Surrogate-model predictions

According to surrogate HSE06, a nearest-neighbor pair of interstitial cobalt and phosphorus in place of one aluminum atom in alpha-Al2O3 in R-3c has a binding energy (positive if they attract) (P_Al(+2) + Co_i(+3) → P_Al–Co_i(+5)) of -1.99 eV.
According to ML-predicted HSE06, substitutional Ag on the Hf sublattice next to Ti replacing a Hf atom in polar orthorhombic HfO2 in Pca21 has a binding energy of the complex formed via Ag_Hf(-3) + Ti_Hf(-1) → Ag_Hf–Ti_Hf(-4) of -0.25 eV.
According to ML-predicted HSE06, C on O's site next to C on Zr's site in monoclinic ZrO2 in P21/c has a binding energy of the complex formed via C_O(-2) + C_Zr(-2) → C_O–C_Zr(-4) of 1.22 eV.
At the estimated HSE06 level, S at an O site beside B in place of one Si atom in hafnon, HfSiO4 shows a reaction energy gain for B_Si(+1) + S_O(+2) → B_Si–S_O(+3) of 4.56 eV.
According to ML-estimated HSE06, Nb on Si's site next to interstitial K in 3C-SiC in F-43m (remark: shallow levels aren't counted) has a +2/+1 charge-state transition energy above the VBM of 1.44 eV.
At the ML-estimated HSE06 level, Ag on the Si site next to interstitial H in α-quartz SiO2 in P3221 shows a fixed-charge binding energy (q = 0) of 2.65 eV.
According to estimated HSE06, the nearest-neighbour pair of I occupying one O site and the N_O substitutional defect in β-Ga2O3 has a Fermi-level-dependent binding energy at the conduction band's bottom of 0.64 eV.
According to ML-predicted HSE06, the H_i defect directly beside interstitial Li in germanium has a binding energy of the 0 complex of 0.92 eV.
According to ML-HSE06, Si in place of one Ce atom beside Si at a Ce site in ceria (CeO2) in Fm-3m has a binding energy at E_F = mid-gap of 0.4 eV.
According to ML-estimated HSE06, Mo migration by the interstitial mechanism in AlN in P63mc (wurtzite, charge +1) has an activation energy for migration of 1.81 eV.
According to ML-HSE06, an extra Li atom between lattice sites adjacent to S substituting for Si in silicon (remark: shallow levels aren't counted) has a E(+1/0) − E_VBM of 1.05 eV.
At the surrogate DFT-r2SCAN level, diffusion of interstitial vanadium in ordered zinc-blende Si0.5Ge0.5 in No. 216 (neutral charge state) shows a migration barrier of 1.39 eV.